Surrogate-model predictions

Task: estimate the ML-r2SCAN+rVV10 result for tetragonal HfO2(001) covered by TaC(100) (remark: this method failed a lab check: work of separation).
Answer: work of separation 1.8 J/m²

Task: estimate the ML-r2SCAN+rVV10 result for CaMg2As2(0001) covered by LuS(100) (remark: this method failed a lab check: work of separation).
Answer: work of separation 0.91 J/m²

Q: What does ML-r2SCAN+rVV10 give for P63/mmc SrAgP(10-12) on Fm-3m PbS(111)?
A: The work of separation is 0.82 J/m².

Task: estimate the ML-r2SCAN+rVV10 result for GaAs(111)A covered by MoSi2(110) (remark: this method failed a lab check: work of separation).
Answer: work of separation 1.51 J/m²

Task: estimate the ML-r2SCAN+rVV10 result for Pbcn W2C(010) on Pm-3m PrHg(111).
Answer: work of separation 3.29 J/m²

Task: estimate the ML-r2SCAN+rVV10 result for rhombohedral LaAlO3(11-20) covered by RuAl(100) (remark: this method failed a lab check: work of separation).
Answer: work of separation 2.02 J/m²

Q: What does ML-r2SCAN+rVV10 give for C2/m Pt3Si(11-1) on P213 RhSi(111)?
A: The work of separation is 3.6 J/m².

Task: estimate the ML-r2SCAN+rVV10 result for Tl(0001) on W5Si3(101) (W5Si3 structure) (remark: this method has passed no lab check, and failed one on pairs that react).
Answer: work of separation 1.7 J/m²